ML estimates for real and hypothetical materials.

ML-DFT (r2SCAN) gives Ga3Cu3Ti2 (Pmmm, no. 47) a bulk modulus −V(∂P/∂V) of 133 GPa.